Surrogate-model predictions

Crystal	Symmetry	System	Functional	Migration barrier [eV]
θ-Al<sub>2</sub>O<sub>3</sub>	-	migration of the barium interstitial, +2 charge state	surrogate HSE06 hybrid DFT	1.39
HfSiO4	I41/amd	Ge migration by the interstitial mechanism, zircon-type, charge -2	surrogate r2SCAN meta-GGA	0.76
GaN	P63mc	Se migration by the interstitial mechanism, wurtzite, charge 0	estimated r2SCAN meta-GGA	1.22
rhombohedral YOF	-	migration of the manganese interstitial, +2 charge state	ML-r2SCAN meta-GGA	2.06
rutile GeO<sub>2</sub>	-	migration of the tellurium interstitial, +6 charge state	ML-estimated r2SCAN meta-GGA	2.3
β-Ga<sub>2</sub>O<sub>3</sub>	-	diffusion of oxygen-site silicon via oxygen vacancies, neutral	ML-predicted r2SCAN meta-GGA	3.04
GaAs	-	migration of the beryllium interstitial, neutral	ML-estimated HSE06 hybrid DFT	0.87
bulk 2H-MoS<sub>2</sub>	-	migration of the aluminum interstitial, -1 charge state	surrogate r2SCAN meta-GGA	1.28
AlN	P63mc	Mn migration by the vacancy mechanism, wurtzite, on Al's site, paired with a vacancy of Al, charge +1	surrogate r2SCAN meta-GGA	2.81
wurtzite BeO	-	diffusion of oxygen-site selenium via oxygen vacancies, neutral	ML-estimated r2SCAN meta-GGA	5.32
ZrSiO4	I41/amd	Y migration by the interstitial mechanism, zircon-type, charge +3	ML-predicted r2SCAN meta-GGA	0.69
HfO2	Pca21	Ru migration by the interstitial mechanism, polar orthorhombic, charge +2	ML-r2SCAN meta-GGA	3.05